# Predictions of a model fitted to DFT for real and hypothetical materials (not simulated directly)

With ML-r2SCAN, we obtain for the (111) surface of W2FeB2 in Cmmm a surface energy per unit area of 2.94 J/m2.
With ML-r2SCAN, we obtain for the (103) La3Zr4ScNi4 surface in Pmmm a surface energy per unit area of 1.29 J/m2.